Estimated by a model fitted to DFT

At the ML-r²SCAN+rVV10 level, TbZn(110) grown on InBO₃(101̄1) (remark: this method failed a lab check: work of separation) shows a work of separation of 2.59 J m⁻².